Rough figures, taken from calculations and perturbed at random.

For Si-site P complexed with Si-site Zr in α-quartz silica (P3221) (remark: the host may rearrange around P_Si–Zr_Si(-1)), the (+1/−1) CTL above the VBM at the approximate HSE level of theory is about 5.16 eV.
The approximate r²SCAN value of the E_b (energy released on pairing) for Si_Zr^{-2} + Y_Zr^{-1} → (Si_Zr–Y_Zr)^{-3} for Si on Zr's site next to Y on Zr's site in monoclinic ZrO2 (P21/c) (remark: some electrons of Si_Zr–Y_Zr(-3) may be the host's own; some electrons of Si_Zr(-2) may be the host's own) is about 0.12 eV.
Approximate HSE06 + SOC | the Ge-site P impurity in the a-Ti0.62(Si,Ge)0.38 contact layer on Si0.5Ge0.5 (sample 1, site 1, coordination shell: 3 Ti, 2 Si) | dopant segregation energy referenced to the bulk | about -1.91 eV
Going by approximate r²SCAN+rVV10, the ideal work of separation for P63/mmc WSe2(0001) on Pnma MgB4(100) should be 0.62 J/m^2.
Property: average segregation energy per defect; system: a Σ11(113) grain boundary in Rh with H at interstitial site 1 (2-fold supercell); approximate r²SCAN (VASP, on a learned potential's structure, mesh ang: 32) value: 0.20 eV.
Turning to Zn-site Mg complexed with O-site N in wurtzite zinc oxide (P63mc), the approximate HSE E_b (energy released on pairing) for neutral defects amounts to -0.66 eV.
System: Cmcm NiB(010) on Fm-3m HfO2(111) (remark: this method failed a lab check: work of separation); functional: approximate r²SCAN+rVV10; ideal work of separation: about 0.94 J/m^2.
Applied to B_i diffusion in polar orthorhombic hafnium oxide (q=+3), approximate HSE gives the migration barrier height along [0 0 1] as about 0.46 eV.
Going by approximate r²SCAN+rVV10 with HSE06 band edges, the Φ_Bn for the BaAg5(11-21) (P6/mmm)/Si2N2O(110) (Cmc21) contact (remark: this method failed a lab check: a barrier's change between two metals on one substrate) should be 4.02 eV.
Entry for S for Si in the film (site 5, with 8 Ti and 1 Si as neighbours) at a contact of amorphous Ti0.50Si0.50 on Si, sample 3: approximate r²SCAN (Ansatz, on VASP's structure) change in n-type Schottky barrier height = about 0.1 eV.
For the Y(0001)–1L-InSe interface (remark: the sheet didn't stay whole; this method failed a lab check: a barrier's change between two contacts, against spectra), approximate r²SCAN+rVV10 with HSE06 band edges gives the Φ_Bp as 1.2 eV.
Using approximate HSE, we find that the E_b (energy released on pairing) for neutral defects for In-site Be complexed with P on the In site in zincblende indium phosphide is about 1.12 eV.
As for vanadium migration by the interstitial mechanism in AlAs (F-43m, zinc-blende, charge +2, unpaired electrons: 3), the 3D migration energy barrier E_m with approximate HSE comes out at about 1.60 eV.
Within the approximate r²SCAN approximation, the impurity transfer energy from bulk InP to bulk In0.5Al0.5As for boron sitting on aluminum or indium sites where the In0.5Al0.5As layer meets the underlying InP(001) (sheet concentration of 1.43×10¹⁴ atoms/cm²) takes the value 0.10 eV.
Based on approximate r²SCAN, the impurity energy at the interface relative to the Ge interior for interstitial Cu at the GaAs/Ge(001) interface (sheet concentration of 0.78×10¹⁴ atoms/cm²) (remark: another sort of site lies lower) is estimated at -0.16 eV.
Approximate HSE predicts the metastable (0/−1) CTL below the CBM for O-site S complexed with a H interstitial defect in low quartz (silica) to be about 3.64 eV.
The value we adopt for the approximate r²SCAN change in band lineup (In0.5Ga0.5P minus GaAs) of nitrogen sitting on arsenic or phosphorus sites where the In0.5Ga0.5P layer meets the underlying GaAs(001) (sheet concentration of 1.56×10¹⁴ atoms/cm²) is about 0.0 eV.
Next is Mo0.25W0.75Te2/ZrS2 bilayer (remark: unreliable, as it has next to no gap), where approximate r²SCAN+rVV10 with HSE06 band edges puts the conduction band offset ΔE_c (positive if lower in the bottom layer) at about 1.32 eV.
